Estimates, from a fitted model

For each compound: ML-estimated bandgap [eV]; ML-estimated θ_D [K]; ML-estimated atomic volume [Å^3]; ML-estimated bulk modulus B [gigapascals]
CuNbS3 is 1.07 267 19.84 43.3
In1.39Ga0.61O3 (#12) is 3.36 448 12.11 176
Ag0.75Cs0.25As3H2O9 (P-1) is 3.14 318 12.56 44.5
Ti4GaS8 is 0.38 385 18.76 88
Ca4SrS5 is 4.25 402 23.8 62
In3KS5 (#55) is 2.38 226 24.1 38.3
Rh2Se3 (Pbcn) is 0.54 314 17.84 122
Cs0.9K0.1Cl is 7.97 165 36.4 17.8
Mo0.8W0.2S0.28Se1.72 is 1.63 259 19.86 50.0
Ti2TbSbO8 is 3.35 492 11.78 166
BiFeSe2Br is 0.94 166 25.3 31.4
Sb0.04TeSn0.96 is 0.27 197 31.7 37.2
HgAg2SnS4 is 1.38 183 24.3 49.3
Ho1.6Y0.4O3 is 5.46 404 14.80 151
CsGd0.95Dy0.05ZnTe3 is 2.06 146 36.0 20.6
PtBiSc is 0.09 234 22.0 120